{"compound": "CaTiNbIr₂", "space_group": "I4̄m2", "method": "ML-DFT-r2SCAN", "formation energy [eV per atom]": -0.68}
{"compound": "Ag(Bi) alloy at 600 K", "method": "ML-DFT-r2SCAN", "free energy of segregation to grain boundaries [eV]": -0.33}
{"compound": "CdGa₃₅C₃₆", "space_group": "P3m1", "system": "neutral carbon monovacancy, under carbon-rich conditions", "method": "ML-DFT-r2SCAN", "formation energy [eV]": -0.45}
{"compound": "MgAlNi2", "space_group": "Fm-3m", "system": "(110) surface", "method": "ML-RPBE", "adsorption energy of CO by RPBE [eV]": -1.39}